Estimates, from a fitted model

For each compound: ML-estimated band-gap energy [electron-volts]; ML-estimated atomic volume Ω [Å³]; ML-estimated room-temperature thermal conductivity [W/(m K)]; ML-estimated Vickers hardness [GPa]
Ag1 Br1 Eu2 O10 Si4 3.1 14.9 1.93 6.8
Rb6 Se7 Si2 2.9 34 0.70 0.8
Al1 O6 P1 Pt1 3.0 10.9 11.2 12
B0.12In0.88Sb 0.21 32 3.24 2.8
As2 Ba2 O5 3.6 18.1 1.91 2.6
Hf4 Li1 Nb3 O12 1.6 12.1 2.99 13
cubic H6 Li2 Ni1 (No. 225) 3.6 7.4 4.26 1.7
Li1.5Na0.5IrO3 0.31 9.7 3.76 7.1
NbAg3Se4 2.0 28 0.99 1.4
CuGa0.71Cr0.29O2 2.7 11.2 3.90 6.7
Cu3B7F0.4Br0.6O13 3.4 9.0 9.3 16
Hg3Se1.6S0.4Br2 (C2/m) 2.2 28 0.314 0.50
ErFeO2.9Se0.1 1.9 11.4 3.38 9
CaSe0.99Te0.01 4.1 26 8.5 2.0
Pr1.9LuCuAg0.1S4 1.7 21 1.03 3.5
CdRh0.2Cr1.8O4 2.4 11.3 6.4 10
Ga0.79Fe1.21O3 2.1 10.5 8.4 11
Ca2Se0.9Te2.1O8 3.9 15.9 1.41 3.1
Ba0.92Sr0.08Sb3 0.45 34 1.14 2.0
Ba2 Na1 O6 Te1 3.8 14.5 2.45 5.3
Ba4AlAgSe6 2.7 30 0.65 2.4
K1.7Na0.3SrCr2O8 2.6 15.5 1.77 2.6
Al0.06Ga1.94O3 5.0 10.4 8.9 14
Dy1 Hg1 Rb1 Se3 2.4 29 0.67 1.2
HfSeO (P4/nmm) 2.2 16.1 4.19 6.6
Ga0.9Hg0.1Sb0.92Te0.08 0.61 29 3.55 3.6
BaTi2Ag3AsO9 2.6 13.6 0.85 4.6
ZnV4Se7.8S0.2 0.27 20 1.88 3.7
Al0.83Ga0.17P 2.5 20 23.8 7.3
NaSc0.05Yb0.95S2 2.6 22 2.39 2.4
Al1 Fe1 O6 Te1 2.7 10.3 11.0 12
tetragonal Cu1 Mn1 Se4 Sn1 (No. 82) 1.0 24 1.33 2.0